Estimates, from a fitted model

ML-estimated bandgap [eV]:
LiCa2Nb3O10 (space group P21/m) 3.75
Ga3NaSn2O6 2.78
As0.75P0.25 0.26
FeP0.6As2.4 0.21
K3AlN2 1.84
InBi2O4Cl 2.40
K6Ta0.9Nb3.1S25 1.95
CsBPd2Cl2O3 2.45
LiB14N 2.33
Ag2.2Na0.8As 0.61
Ba2Y1.99Mn4P0.01O11.08 1.36
Cs2TiBr2Cl3.25I0.75 1.61
BaTi0.88Nb0.12O3 3.22
Al0.29Ga1.71O3 5.16
Zn0.88Mg0.12Fe2O4 1.95
Sn0.98Bi0.02O2 3.82